Machine-learning estimates, not calculations

* LaS(100) covered by RuB2(110): ML-estimated r2SCAN+rVV10 W_sep 1.9 J/m^2
* Ba2Nb5O9(001) covered by Cs(100): ML-estimated r2SCAN+rVV10 W_sep 0.71 J/m^2
* Ag2F(01-11) covered by Al(111): ML-estimated r2SCAN+rVV10 W_sep 1.99 J/m^2
* PaN(111) covered by VB2(10-12): ML-estimated r2SCAN+rVV10 W_sep 4.02 J/m^2
* Hf5Te4(100) covered by NbIr3(110): ML-estimated r2SCAN+rVV10 W_sep 3.86 J/m^2
* BaMg2Bi2(10-11) covered by TiSi2(111) [Fddd]: ML-estimated r2SCAN+rVV10 (remark: this method failed a lab check: work of separation) W_sep 0.96 J/m^2
* BaSnO3(110) covered by MgCu2(110): ML-estimated r2SCAN+rVV10 (remark: this method failed a lab check: work of separation) W_sep 2.12 J/m^2
* VRh3(110) covered by Zr2Si(101): ML-estimated r2SCAN+rVV10 W_sep 4.77 J/m^2
* WSi-ended W5Si3(110) covered by Cu(111): ML-estimated r2SCAN+rVV10 (remark: this method has passed no lab check, and failed one on pairs that react) W_sep 3.85 J/m^2
* Ni3Sn4(20-1) covered by Mo2GaC(0001): ML-estimated r2SCAN+rVV10 W_sep 3.67 J/m^2
* tetragonal BaTiO3(100) covered by ErMg(110): ML-estimated r2SCAN+rVV10 (remark: this method failed a lab check: work of separation) W_sep 2.6 J/m^2
* I41/amd GdVO4(110) on P21/c Bi2O3(010): ML-estimated r2SCAN+rVV10 W_sep 0.63 J/m^2
* BeAl2O4(100) covered by Cd(0001): ML-estimated r2SCAN+rVV10 (remark: this method failed a lab check: a work of adhesion's change between two substrates) W_sep 1.07 J/m^2
* HgF2(100) covered by CuAl2(101): ML-estimated r2SCAN+rVV10 (remark: this method failed a lab check: work of separation) W_sep 3.37 J/m^2
* Pb(111) on Sn-ended Zr2SnC(0001) (211 MAX structure): ML-estimated r2SCAN+rVV10 (remark: this method has passed no lab check, and failed one on pairs that react) W_sep 1.55 J/m^2
* NdOCl(001) covered by PbZrO3(100): ML-estimated r2SCAN+rVV10 W_sep 0.55 J/m^2
* I4/mmm La2BiO2(103) on Pnma Mg2SiO4(100): ML-estimated r2SCAN+rVV10 (remark: this method failed a lab check: work of separation) W_sep 1.17 J/m^2
* TaNi2(112) covered by Cr(100): ML-estimated r2SCAN+rVV10 W_sep 4.04 J/m^2
* CaWO4(001) covered by K2Se3(010): ML-estimated r2SCAN+rVV10 W_sep 0.5 J/m^2
* Pm-3m TbHg(110) on P63/mcm Ti5Si3(10-10): ML-estimated r2SCAN+rVV10 W_sep 3.05 J/m^2
* MgCO3(10−14) covered by Zr(0001): ML-estimated r2SCAN+rVV10 (remark: this method failed a lab check: a work of adhesion's change between two substrates) W_sep 0.91 J/m^2
* Hf5Te4(100) covered by VIr3(110): ML-estimated r2SCAN+rVV10 W_sep 3.65 J/m^2
* PbTe(111) covered by Nd2O2Se(0001): ML-estimated r2SCAN+rVV10 W_sep 0.34 J/m^2
* BaCu2Se2(001) covered by AlF3(0001): ML-estimated r2SCAN+rVV10 W_sep 0.98 J/m^2